Estimates, from a fitted model

Columns: ML-estimated bulk modulus [GPa]; ML-estimated melting point [K]; ML-estimated formation enthalpy [eV per atom]; ML-estimated room-temperature thermal conductivity [W/(m K)]
Ca2Te3O8 (C2/c, #15): 37.3 1212 -1.95 1.95
Te0.99Se0.01: 19.3 695 -0.02 1.73
CuSi2: 112 1058 0.00 30.1
Ta3Sb6.4Ca0.6: 105 1580 -0.32 3.73
YLiSi2O6 (C2/c, #15): 104 1697 -3.33 4.25
Ti2Zr: 98 1720 -0.04 16.3
CaEr2B8H32: 21.4 604 -0.26 3.29
La5Sb3Br: 61 1913 -1.41 2.00
GdN2: 151 1869 -1.03 8.1
Co2.76Al0.24O4: 223 1785 -1.50 9.2
Zr(TeO4)2: 128 1508 -1.79 5.6
Cd4YP12: 58 1140 -0.32 2.06
TiCuPb: 87 1191 -0.10 2.82
Re3CoZn33AlHo3: 104 1191 -0.19 18.1
Ca0.8Sr0.2Ge2: 54 1212 -0.48 2.95
In3IrSr: 71 1266 -0.48 18.4
Hf2C3: 239 3181 -0.67 23.8
Nd2CF2: 93 1851 -2.62 2.87
NiMnSi2O6: 123 1540 -2.57 4.36
CrIrSe: 140 1483 -0.36 3.47
Ir4Ge5: 178 1540 -0.32 8.3
SmScTe3: 48.8 1638 -1.53 0.93
Ru2V: 264 1963 -0.13 22.9
Ru0.9Pt0.1: 312 2414 -0.01 70
BaLaTe3Au: 37.3 1423 -1.45 0.79
CrS2: 59 1357 -0.76 13.2
W3Pt2N: 380 2151 -0.27 15.2
NaNi0.9Fe0.1O2: 114 1379 -1.48 5.5
AlNbTiN: 187 2301 -1.07 25.7
NaSe8H5As2: 16.4 493 -0.21 0.96
La0.008Gd0.992As0.99P0.01O4: 135 1845 -2.69 6.6
NiCuS2: 90 1116 -0.40 7.4